Surrogate-model predictions

crystal & symmetry & system & functional & remark & result \\
\hline
Au & - & diffusion of gold-site vanadium via gold vacancies & ML-predicted DFT-r2SCAN & - & migration barrier 0.44 eV \\
3C-SiC & F$\bar{4}$3m, #216 & B$_{C}$–Be$_{Si}$ pair & surrogate DFT-HSE06 & shallow levels aren't counted & (0/-1) charge transition level above the VBM 0.56 eV \\
Si & - & Ag$_{Si}$–Bi$_{Si}$ pair & ML-estimated DFT-HSE06 & - & E$_b$ for Ag$_{Si}^{-1}$ + Bi$_{Si}^{0}$ ⇌ (Ag$_{Si}$–Bi$_{Si}$)$^{-1}$ (positive = bound) 1.21 eV \\
rutile SnO$_2$ & - & P$_{O}$–S$_{O}$ pair & ML-estimated DFT-HSE06 & - & E$_b$ for E$_F$ at the CBM (positive = bound) 0.28 eV \\
monoclinic HfO2 & P21/c & N on O's site next to interstitial Na & ML-predicted DFT-HSE06 & - & E$_b$ for N$_{O}^{+2}$ + Na$_{i}^{+1}$ ⇌ (N$_{O}$–Na$_{i}$)$^{+3}$ (positive = bound) -0.39 eV \\
orthorhombic YF$_3$ & - & diffusion of interstitial palladium, +3 charge state & ML-DFT-r2SCAN & - & migration barrier 2 eV \\
Ge & - & S$_{Ge}$–W$_{Ge}$ pair & surrogate DFT-HSE06 & shallow levels aren't counted & (+1/0) charge transition level below the CBM 0.15 eV \\
alpha-quartz SiO$_2$ & P3$_2$21, #154 & Ga$_{Si}$–Nb$_{Si}$ pair & surrogate DFT-HSE06 & - & E$_b$ for Ga$_{Si}^{0}$ + Nb$_{Si}^{+1}$ ⇌ (Ga$_{Si}$–Nb$_{Si}$)$^{+1}$ (positive = bound) 0.4 eV \\